Estimates for ideal, clean interfaces

ML-estimated r²SCAN+rVV10 run on ZrRu(100)/cubic tantalum nitride (100) finished: work of separation W_sep = 5.2 J m⁻²
ML-estimated r²SCAN+rVV10 run on Cmcm BaPd(010) on C2/m NbTe2(20-1) finished: work of separation W_sep = 1.1 J m⁻²
ML-estimated r²SCAN+rVV10 run on Co₂MnSi(111)/antimony(0001) finished: work of separation W_sep = 2.36 J m⁻²
ML-estimated r²SCAN+rVV10 run on calcium fluoride (111)/calcium sulfide (100) finished: work of separation W_sep = 0.52 J m⁻²
ML-estimated r²SCAN+rVV10 run on Fm-3m PtSn2(111) on F-43m GaAs(111)B (remark: this method failed a lab check: work of separation) finished: work of separation W_sep = 1.29 J m⁻²
ML-estimated r²SCAN+rVV10 run on SiC₂N₄(111)/CaMg₂Sb₂(0001) finished: work of separation W_sep = 1.14 J m⁻²
ML-estimated r²SCAN+rVV10 run on praseodymium dihydride (110)/boron arsenide (110) (remark: this method failed a lab check: work of separation) finished: work of separation W_sep = 1.37 J m⁻²
ML-estimated r²SCAN+rVV10 run on TiRe(100)/Ir₃Si(101) finished: work of separation W_sep = 5.39 J m⁻²
ML-estimated r²SCAN+rVV10 run on barium hexafluorotitanate (101̄0)/silica(001) (P4₁2₁2) finished: work of separation W_sep = 1.6 J m⁻²
ML-estimated r²SCAN+rVV10 run on tungsten carbide (101̄0)/chromium nitride (100) (remark: this method failed a lab check: work of separation) finished: work of separation W_sep = 2.52 J m⁻²
ML-estimated r²SCAN+rVV10 run on rhenium(0001)/Ti₉Se₂(010) finished: work of separation W_sep = 3.19 J m⁻²
ML-estimated r²SCAN+rVV10 run on Nb₃Al₂C(100)/LiTl(100) finished: work of separation W_sep = 2.14 J m⁻²
ML-estimated r²SCAN+rVV10 run on Sm₂O₂Te(101)/MgAl₂Se₄(0001) finished: work of separation W_sep = 0.37 J m⁻²
ML-estimated r²SCAN+rVV10 run on zinc oxide (112̄0)/beryllium aluminate (101) finished: work of separation W_sep = 1.68 J m⁻²
ML-estimated r²SCAN+rVV10 run on NbPd₃(101)/Sb₂Te(0001) finished: work of separation W_sep = 2.96 J m⁻²
ML-estimated r²SCAN+rVV10 run on I4/mmm Pa(101) on P-4m2 AlInP2(100) [zincblende (110)] (remark: this method failed a lab check: work of separation) finished: work of separation W_sep = 2.39 J m⁻²